None of the values below was calculated or measured; each is a machine-learned estimate of what the named method would yield. Some random noise has been added.

In the case of the (Y_Si + Au_i) complex in diamond cubic silicon (Fd-3m), the binding energy (positive if they attract) (between neutral defects) from ML-estimated HSE06 is about 2.4 eV.
Density functional theory with ML-estimated HSE06 puts the pair binding energy (neutral defects, positive means attraction) for a vacancy–tantalum defect pair (V_Sn–Ta_Sn) in tetragonal tin(II) oxide at 1.3 eV.
ML-estimated r²SCAN | the S_i defect at the plane of contact between LaRh<sub>3</sub> and Si(111) (remark: an idealized interface) | segregation energy (minimum dopant energy over interface sites minus its energy within the semiconductor) | -2.06 eV
The entry for an overlayer of Sn(100) on ZrN(001) with 1/3 ML of boron at the buried interface (remark: this method has passed no lab check, and failed one on pairs that react) records the ML-estimated r²SCAN+rVV10 separation energy per unit area (after relaxation, impurity kept on the side that minimizes the energy) as about 1.9 J/m².
